Estimates from a network trained on simulations for real and hypothetical materials (not simulated directly)

| compound | space group | case | functional | remark | result |
|---|---|---|---|---|---|
| orthorhombic SnSb2AsRh8 | #63 | - | ML-r2SCAN | - | estimated E_gap 0.00 eV |
| monoclinic Ti2Pt2SnSi | #6 | P-for-Si substitution (PSi) | ML-HSE06 | further charges may be stable | (0/1+) defect level above the top of the valence band 1.33 eV |